SmGaDy — ML-estimated formation enthalpy: -0.55 eV/atom